- MoFe3C2 in P4/mmm: ML-r2SCAN plasma energy ħω_p 3.50 eV
- a-SiO2-TiO2-Y2O3 (molar ratio 79:18.5:2.6): an ML model of a learned potential mass density (ρ) 2.47 g/cm3
- melt-quenched amorphous silicon aluminum oxynitride (Al/(Si+Al) = 0.11, N/(N+O) = 0.3): ML-r2SCAN+rVV10 (remark: a learned potential made the glass) mass density (ρ) 2.60 g/cm3
- Ti₂In₅ on top of Si(001), with Sc segregated at the interface: ML-r2SCAN with HSE06 band edges (remark: this method failed a lab check) Schottky barrier Φn 0.31 eV
- amorphous As36Y32La32 oxynitride with 26% N: an ML model of a learned potential mass density (ρ) 5.25 g/cm3
- MgHgSe₂ in P3m1, trigonal, substitutional B on the Hg site (B_Hg), in the growth that favours it most: ML-r2SCAN+rVV10 with HSE06 band edges (remark: further charges may be stable) midgap formation energy 1.18 eV
- As₄Se₂S₃ in C2/c, monoclinic: ML-r2SCAN+rVV10 estimated energy gap 1.05 eV
- K₂Li₂ThSe₄ in C2/m, monoclinic: ML-r2SCAN me* 0.90 m₀
- P₄H₁₂C₄IN₃ in P1̄, triclinic: ML-G0W0 with spin-orbit coupling estimated energy gap 5.60 eV
- CsAu₂AsS₄ in I222, orthorhombic: ML-r2SCAN+rVV10 shear modulus of elasticity 6.3 GPa
- melt-quenched amorphous silicon lanthanum oxynitride (La/(Si+La) = 0.21, N/(N+O) = 0.62): ML-r2SCAN with HSE06's shift (remark: a learned potential made the glass; this method failed a lab check) estimated Tauc bandgap Eg 4.49 eV
- Sc2Al12Sn2Pt5 in Cmmm, (221) surface: ML-r2SCAN vacuum work function 4.30 eV